ML-HSE06 + SOC gives the AlAs₀.₈₁₂₅P₀.₁₈₇₅–Cd₀.₈₁₂₅Mg₀.₁₈₇₅S heterointerface, (001) orientation, at the in-plane lattice constant of InP (remark: this method failed a lab check) a barrier height for holes going from AlAs₀.₈₁₂₅P₀.₁₈₇₅ to Cd₀.₈₁₂₅Mg₀.₁₈₇₅S of 1.22 eV. ML-HSE06 + SOC predicts that the GaN–In₀.₀₆₂₅Al₀.₄₃₇₅Ga₀.₅N heterointerface, (0001) orientation, at the in-plane lattice constant of Mg₀.₀₆₂₅Zn₀.₉₃₇₅O (remark: this method failed a lab check) has a barrier height for holes going from GaN to In₀.₀₆₂₅Al₀.₄₃₇₅Ga₀.₅N of 0.22 eV. ML-HSE06 + SOC gives GaAs/Al0.3125In0.6875As on Si0.5Ge0.5(110) (remark: this method failed a lab check) a barrier height for holes going from GaAs to Al₀.₃₁₂₅In₀.₆₈₇₅As of -0.12 eV. ML-HSE06 + SOC gives GaAs0.6875P0.3125/In0.5Al0.375Ga0.125As on InP(001) (remark: this method failed a lab check) a barrier height for holes going from GaAs₀.₆₈₇₅P₀.₃₁₂₅ to In₀.₅Al₀.₃₇₅Ga₀.₁₂₅As of 0.32 eV. ML-HSE06 + SOC gives the Al₀.₁₂₅Ga₀.₈₇₅As₀.₈₁₂₅P₀.₁₈₇₅–Al₀.₃₁₂₅Ga₀.₆₈₇₅As₀.₂₅P₀.₇₅ heterointerface, (001) orientation, at the in-plane lattice constant of GaAs (remark: this method failed a lab check) a barrier height for holes going from Al₀.₁₂₅Ga₀.₈₇₅As₀.₈₁₂₅P₀.₁₈₇₅ to Al₀.₃₁₂₅Ga₀.₆₈₇₅As₀.₂₅P₀.₇₅ of 0.26 eV. ML-HSE06 + SOC gives the Zn₀.₃₇₅Mg₀.₆₂₅S–ZnS heterointerface, (110) orientation, at the in-plane lattice constant of GaAs (remark: this method failed a lab check) a barrier height for holes going from Zn₀.₃₇₅Mg₀.₆₂₅S to ZnS of -0.67 eV. ML-HSE06 + SOC gives the In₀.₉₃₇₅Al₀.₀₆₂₅As₀.₃₁₂₅P₀.₆₈₇₅–Al₀.₃₇₅Ga₀.₆₂₅Sb heterointerface, (001) orientation, at the in-plane lattice constant of InAs₀.₈₇₅P₀.₁₂₅ (remark: this method failed a lab check) a barrier height for holes going from In₀.₉₃₇₅Al₀.₀₆₂₅As₀.₃₁₂₅P₀.₆₈₇₅ to Al₀.₃₇₅Ga₀.₆₂₅Sb of -0.70 eV. ML-HSE06 + SOC gives the In₀.₆₂₅Ga₀.₃₇₅As–MgSe heterointerface, (001) orientation, at the in-plane lattice constant of GaAs (remark: this method failed a lab check) a barrier height for holes going from In₀.₆₂₅Ga₀.₃₇₅As to MgSe of 1.93 eV.